Machine-learning estimates, not calculations

crystal & space group & system & theory & remark & result \\
\hline
monoclinic hafnium dioxide & No. 14 & substitutional In on the Hf site neighboring a vacancy on the Hf sublattice (In$_{Hf}$–V$_{Hf}$) & ML-hybrid DFT (HSE06) & shallow levels aren't counted & charge-state transition level (1+/0) under the CBM 5.03 eV \\
4H-SiC & P63mc & Ag on Si's site next to Mg on Si's site & surrogate hybrid DFT (HSE06) & shallow levels aren't counted & charge-state transition level (1+/0) under the CBM 2.9 eV \\
2H-aluminum nitride & - & substitutional Ag on the Al site neighboring substitutional Zr on the Al site (Ag$_{Al}$–Zr$_{Al}$) & ML-estimated hybrid DFT (HSE06) & shallow levels aren't counted & charge-state transition level (1-/2-) under the CBM 0.12 eV \\
cubic boron arsenide & - & substitutional Ga on the B site neighboring substitutional Ta on the B site (Ga$_{B}$–Ta$_{B}$) & surrogate hybrid DFT (HSE06) & shallow levels aren't counted & charge-state transition level (2+/1+) under the CBM 1.16 eV \\
diamond cubic silicon & - & Ca substitutional neighboring a Te substitutional (Ca$_{Si}$–Te$_{Si}$) & ML-predicted hybrid DFT (HSE06) & shallow levels aren't counted & charge-state transition level (2+/1+) under the CBM 0.98 eV \\
tetragonal germanium oxide & - & substitutional B on the Ge site neighboring Fe in an interstitial position (B$_{Ge}$–Fe$_{i}$) & estimated hybrid DFT (HSE06) & shallow levels aren't counted & charge-state transition level (2+/1+) under the CBM 2.41 eV \\
cubic Y2O3 & Ia-3 & Cl on O's site next to interstitial F & ML-hybrid DFT (HSE06) & shallow levels aren't counted & charge-state transition level (0/1-) under the CBM 0.34 eV \\
h-boron nitride & No. 194 & substitutional Nb on the B site neighboring substitutional Ni on the B site (Nb$_{B}$–Ni$_{B}$) & ML-hybrid DFT (HSE06) & shallow levels aren't counted & charge-state transition level (1-/2-) under the CBM 1 eV \\
monoclinic gallia & - & substitutional Ca on the Ga site neighboring substitutional Mg on the Ga site (Ca$_{Ga}$–Mg$_{Ga}$) & ML-estimated hybrid DFT (HSE06) & shallow levels aren't counted & charge-state transition level (0/1-) under the CBM 3.08 eV \\
zinc-blende SiGe & - & substitutional Au on the Si site neighboring substitutional Au on the Si site (Au$_{Si}$–Au$_{Si}$), an ordered alloy & surrogate hybrid DFT (HSE06) & shallow levels aren't counted & charge-state transition level (1-/2-) under the CBM 0.44 eV \\
cubic scandium(III) oxide & - & substitutional C on the Sc site neighboring a vacancy on the Sc sublattice (C$_{Sc}$–V$_{Sc}$) & ML-estimated hybrid DFT (HSE06) & shallow levels aren't counted & charge-state transition level (2+/1+) under the CBM 4.93 eV \\
α-quartz SiO2 & P3221 & Br on O's site next to Ca on Si's site & ML-hybrid DFT (HSE06) & shallow levels aren't counted & charge-state transition level (1+/0) under the CBM 5.49 eV \\
hexagonal La2O3 & P-3m1 & interstitial Cl next to interstitial Li & ML-hybrid DFT (HSE06) & shallow levels aren't counted & charge-state transition level (2+/1+) under the CBM 2.88 eV \\
zincite (zinc(II) oxide) & - & substitutional Fe on the Zn site neighboring substitutional Ti on the Zn site (Fe$_{Zn}$–Ti$_{Zn}$) & ML-hybrid DFT (HSE06) & shallow levels aren't counted & charge-state transition level (3+/2+) under the CBM 1.72 eV \\
2H-molybdenum(IV) sulfide & - & substitutional Ba on the Mo site neighboring substitutional P on the S site (Ba$_{Mo}$–P$_{S}$) & ML-predicted hybrid DFT (HSE06) & shallow levels aren't counted & charge-state transition level (1-/2-) under the CBM 0.28 eV \\